Surrogate-model predictions

With ML-estimated r2SCAN+rVV10, we obtain for cubic ScPt3(110)/hexagonal Hf(0001) a work of separation of 6.02 J/m². Calculations on P-421c Pd4Se(001) on Pnnm CuSe2(010) with ML-estimated r2SCAN+rVV10 yield a work of separation of 2.07 J/m². With ML-estimated r2SCAN+rVV10, we obtain for orthorhombic Pd2B(101)/hexagonal Hf3Al3C5(0001) a work of separation of 3.38 J/m². Calculations on orthorhombic NiB(111)/tetragonal CoPt(100) with ML-estimated r2SCAN+rVV10 yield a work of separation of 4.6 J/m². With ML-estimated r2SCAN+rVV10, we obtain for Fm-3m KBr(110) on Fm-3m Li2S(110) a work of separation of 0.3 J/m². Calculations on cubic ScPd3(110)/cubic La2O3(110) with ML-estimated r2SCAN+rVV10 (remark: this method failed a lab check: work of separation) yield a work of separation of 2.07 J/m². Calculations on cubic LaRh2(100)/tetragonal Ir3Si(110) with ML-estimated r2SCAN+rVV10 yield a work of separation of 4.94 J/m². With ML-estimated r2SCAN+rVV10, we obtain for hexagonal Hf3Al3C5(0001)/SiO2(101) (I-42d) (remark: this method failed a lab check: work of separation) a work of separation of 2.69 J/m². Calculations on hexagonal LiPd(10-11)/cubic BaO(100) with ML-estimated r2SCAN+rVV10 (remark: this method failed a lab check: work of separation) yield a work of separation of 1.1 J/m². Calculations on the SnO2-terminated BaSnO3(001) (cubic perovskite type)/Pt(001) interface with ML-estimated r2SCAN+rVV10 (remark: this method failed a lab check: a work of adhesion's change between two substrates) yield a work of separation of 1.96 J/m². Calculations on the Nb2C(01−12) (anti-CdI2 type)/Ir(111) interface with ML-estimated r2SCAN+rVV10 (remark: this method has passed no lab check, and failed one on pairs that react) yield a work of separation of 4.5 J/m². With ML-estimated r2SCAN+rVV10, we obtain for Pm-3m PdCu3(110) on P42/n Nb3Si(110) a work of separation of 4.31 J/m². With ML-estimated r2SCAN+rVV10, we obtain for P63/mmc PdTe(10-10) on Fm-3m Na2Se(110) (remark: this method failed a lab check: work of separation) a work of separation of 0.39 J/m². With ML-estimated r2SCAN+rVV10, we obtain for Pm-3m MgPd(111) on R-3m PtTe(0001) a work of separation of 1.59 J/m². Calculations on Pm-3m PrCd(111) on Fm-3m ThN(111) with ML-estimated r2SCAN+rVV10 yield a work of separation of 2 J/m². Calculations on I4/mmm In(110) on P63/mmc AlTi4N3(0001) with ML-estimated r2SCAN+rVV10 yield a work of separation of 3.04 J/m². With ML-estimated r2SCAN+rVV10, we obtain for P4/mmm TiAl(001) on P63/mcm Nb5N6(10-10) a work of separation of 4.68 J/m². Calculations on cubic HfRu(110)/trigonal CaI2(0001) with ML-estimated r2SCAN+rVV10 (remark: this method failed a lab check: work of separation) yield a work of separation of 0.22 J/m². Calculations on Pnma Cr3C2(001) on I-42d CuAlTe2(001) with ML-estimated r2SCAN+rVV10 (remark: this method failed a lab check: work of separation) yield a work of separation of 2.05 J/m². Calculations on the HfSi(111) (FeB type)/Na(110) interface with ML-estimated r2SCAN+rVV10 (remark: this method has passed no lab check, and failed one on pairs that react) yield a work of separation of 1.12 J/m². With ML-estimated r2SCAN+rVV10, we obtain for hexagonal Dy(10-10)/cubic CoSi2(110) a work of separation of 3.85 J/m². Calculations on tetragonal ZnSiAs2(100)/tetragonal SrTiN2(001) with ML-estimated r2SCAN+rVV10 yield a work of separation of 0.4 J/m². With ML-estimated r2SCAN+rVV10, we obtain for F-43m BP(110) on Pnnm RuSb2(010) a work of separation of 1.48 J/m². With ML-estimated r2SCAN+rVV10, we obtain for orthorhombic Cu2HgSiS4(010)/GaSe(0001) (P-6m2) a work of separation of 0.28 J/m².